Machine-learning estimates for real and hypothetical materials (not calculations)

- MgScSn in I4/mmm, Mg and Sc on each other's sites, charge: 0: ML-DFT-r2SCAN energy to exchange two nearby atoms 0.86 eV
- trigonal MgGa2Ge2 in #164, Ga–Mg exchange defect, charge: 0: ML-DFT-r2SCAN energy to exchange two nearby atoms 0.80 eV
- tetragonal Na16Ho9Sc3As4S20 in #82, Sc–Ho exchange defect, charge: 0: ML-DFT-r2SCAN energy to exchange two nearby atoms -0.02 eV
- orthorhombic Cd4SnGeP4Au4 in #62, Cd–P exchange defect, charge: 0: ML-DFT-r2SCAN energy to exchange two nearby atoms 1.36 eV
- TaSe2 in P63mc, Se and Ta on each other's sites, charge: 0: ML-DFT-r2SCAN energy to exchange two nearby atoms 5.69 eV
- monoclinic C6H4BO2Br in #15, C–H exchange defect, charge: 0: ML-DFT-r2SCAN energy to exchange two nearby atoms 1.33 eV
- trigonal Ag2Al2TiSe6 in #162, Al–Ti exchange defect, charge: 0: ML-DFT-r2SCAN energy to exchange two nearby atoms 0.44 eV
- orthorhombic HoRhGe2 in #71, Ho–Rh exchange defect, charge: 0: ML-DFT-r2SCAN energy to exchange two nearby atoms 3.17 eV
- trigonal HfSc2Ge2 in #164, Sc–Ge exchange defect, charge: 0: ML-DFT-r2SCAN energy to exchange two nearby atoms 4.30 eV
- Na3Bi2O6 in P2, Na and Bi on each other's sites, charge: 0: ML-DFT-r2SCAN energy to exchange two nearby atoms 0.93 eV
- orthorhombic CoNi2Zn8 in #71, Ni–Zn exchange defect, charge: 0: ML-DFT-r2SCAN energy to exchange two nearby atoms 0.04 eV
- tetragonal CeOsSi in #129, Os–Si exchange defect, charge: 0: ML-DFT-r2SCAN energy to exchange two nearby atoms 3.31 eV
- tetragonal Zn4TaN4 in #87, Ta–Zn exchange defect, charge: 0: ML-DFT-r2SCAN energy to exchange two nearby atoms 1.80 eV
- ZrV6P4 in P-6m2, V and P on each other's sites, charge: 0: ML-r²SCAN+rVV10 energy to exchange two nearby atoms 3.29 eV
- trigonal CaTa2O6 (calcium metatantalate) in #147, O–Ta exchange defect, charge: 0: ML-DFT-r2SCAN energy to exchange two nearby atoms 10.66 eV
- Ti2CN in P4/mmm, C and N on each other's sites, charge: 0: ML-DFT-r2SCAN energy to exchange two nearby atoms -0.03 eV
- hexagonal ScBiGe in #189, Ge–Bi exchange defect, charge: 0: ML-DFT-r2SCAN energy to exchange two nearby atoms 0.33 eV
- orthorhombic KRbAg6Se4 in #62, Rb–Ag exchange defect, charge: 0: ML-DFT-r2SCAN energy to exchange two nearby atoms 1.46 eV
- cubic Sr2ZrSnO6 in #225, Sn–Zr exchange defect, charge: 0: ML-DFT-r2SCAN energy to exchange two nearby atoms 0.20 eV
- BaIr5 in P6/mmm, Ba and Ir on each other's sites, charge: 0: ML-DFT-r2SCAN energy to exchange two nearby atoms 5.16 eV
- RbKCrO4 in P21/m, O and K on each other's sites, charge: 0: ML-DFT-r2SCAN energy to exchange two nearby atoms 4.44 eV
- La3SnO6 in R-3, La and Sn on each other's sites, charge: 0: ML-DFT-r2SCAN energy to exchange two nearby atoms 0.37 eV
- monoclinic TiCoSn in #3, Sn–Ti exchange defect, charge: 0: ML-DFT-r2SCAN energy to exchange two nearby atoms 1.94 eV
- tetragonal Zr4NiCN2 in #107, C–N exchange defect, charge: 0: ML-DFT-r2SCAN energy to exchange two nearby atoms -0.13 eV
- NbOICl2 in C2, Cl and Nb on each other's sites, charge: 0: ML-DFT-r2SCAN energy to exchange two nearby atoms 5.51 eV
- AlGaP2 in P-4m2, Ga and Al on each other's sites, charge: 0: ML-DFT-r2SCAN energy to exchange two nearby atoms -0.05 eV
- tetragonal NiInGe in #142, Ge–In exchange defect, charge: 0: ML-DFT-r2SCAN energy to exchange two nearby atoms 0.58 eV
- rhombohedral Na12Ga2BP7 in #166, B–P exchange defect, charge: 0: ML-DFT-r2SCAN energy to exchange two nearby atoms 2.80 eV
- orthorhombic Na2SiSe3 in #36, Na–Si exchange defect, charge: 0: ML-DFT-r2SCAN energy to exchange two nearby atoms 2.38 eV
- Ti5MnV2Ga4Fe in P-3m1, V and Ga on each other's sites, charge: 0: ML-DFT-r2SCAN energy to exchange two nearby atoms 0.57 eV
- monoclinic ZnSiO3 (zinc metasilicate) in #15, Si–Zn exchange defect, charge: 0: ML-DFT-r2SCAN energy to exchange two nearby atoms 2.26 eV
- Sc2MnCo3 in R-3m, Co and Mn on each other's sites, charge: 0: ML-DFT-r2SCAN energy to exchange two nearby atoms 0.18 eV